# Values estimated by a neural network for real and hypothetical materials (not first-principles results)

We ran ML-DFT-r2SCAN on a neutral nickel vacancy in monoclinic MnNiAs₄ [No. 10] (Ni-rich conditions) and found that its formation energy is 1.99 eV.

We ran ML-DFT-r2SCAN on a neutral ruthenium vacancy in orthorhombic BeThRu [No. 63] (Ru-rich conditions) and found that its formation energy is 1.94 eV.

When a neutral oxygen vacancy in monoclinic Hf₃GeSbO₆(AsO₄)₃ [No. 8] (O-rich conditions) is calculated with ML-DFT-r2SCAN, the formation energy is 1.80 eV.

We ran ML-DFT-r2SCAN on a neutral ruthenium vacancy in cubic ZrRuBi [No. 216] (Ru-rich conditions) and found that its formation energy is 0.19 eV.

When a neutral tin vacancy in monoclinic LiSnO₂ [No. 15] (Sn-rich conditions) is calculated with ML-DFT-r2SCAN, the formation energy is 1.66 eV.

We ran ML-DFT-r2SCAN on a neutral nitrogen vacancy in monoclinic CaZnSnN₂ [No. 14] (N-rich conditions) and found that its formation energy is 1.82 eV.

We ran ML-DFT-r2SCAN on a neutral yttrium vacancy in tetragonal YScGe [No. 139] (Y-rich conditions) and found that its formation energy is 2.93 eV.

When a neutral gallium vacancy in tetragonal Fe₂AlGa [No. 123] (Ga-rich conditions) is calculated with ML-DFT-r2SCAN, the formation energy is 1.71 eV.

When a neutral chromium vacancy in tetragonal WCrB₂ [No. 119] (Cr-rich conditions) is calculated with ML-DFT-r2SCAN, the formation energy is 1.92 eV.

When a neutral Al vacancy in V2Al [Pnma] (Al-rich) is calculated with ML-DFT-r2SCAN, the formation energy is 3.25 eV.

We ran ML-r2SCAN+rVV10 on a neutral arsenic vacancy in rhombohedral Cu₆As₄S₉ [No. 148] (As-rich conditions) and found that its formation energy is 1.29 eV.

We ran ML-DFT-r2SCAN on a neutral O vacancy in KBa7Hf4Pa4O24 [P-43m] (O-rich) and found that its formation energy is 6.88 eV.